# Estimates from a network trained on simulations for known or invented materials

compound & symmetry & system & functional & remark & result \\
\hline
crystalline Mo3HfN4 in contact with a-SiO2 & - & - & ML-r²SCAN & a learned potential made the glass; this method failed a lab check & Φm,eff 3.53 eV \\
PaBiSrO2 & P-31m, No. 162 & - & ML-r²SCAN & - & high-frequency dielectric constant ε∞ 12.1 \\
melt-quenched amorphous HfAlOxNy (Hf:Al = 65:35, O:N = 91:9) & - & - & ML-r²SCAN & a learned potential made the glass & zero-frequency dielectric constant 16.5 \\
LiNaKAs & Pmn21, No. 31 & - & ML-r²SCAN & - & estimated band-gap energy 0.90 eV \\
Pd2ZrTe3 & P21/m & - & ML-r2SCAN+rVV10 & - & bulk modulus K 35.7 GPa \\
Sr5Sb4 & Imm2 & Sb vacancy & ML-HSE06 & further charges may be stable & ε(1+/0) − Ev 0.64 eV \\
Pt(100)/CrSi2(10-10) interface & - & - & ML-r2SCAN+rVV10 & this method failed a lab check & W_sep 5.13 J/m^2 \\
non-crystalline Ti-Sr-Al-Zr-O (cation ratio Ti:Sr:Al:Zr = 69:14:12:5) & - & - & ML-r2SCAN+rVV10 & a learned potential made the glass & Young's modulus E 111 GPa \\
GaYS2 & R-3m, No. 166 & gallium self-interstitial (Ga_i) & ML-HSE06 & further charges may be stable & ε(1+/0) − Ev 1.14 eV \\
AlBe3Nb2 & P63/mmc, No. 194 & (0001)-oriented surface & ML-RPBE & - & DFT-RPBE adsorption energy E_ads of H -0.69 eV \\
Sc4TeO2 & Cmcm, No. 63 & - & ML-r²SCAN & - & room-temperature resistivity 102 μΩ-cm \\
RuTi4 & Cmce, No. 64 & - & ML-r²SCAN & - & αV/3 at 300 K 7.6 ×10⁻⁶ K⁻¹ \\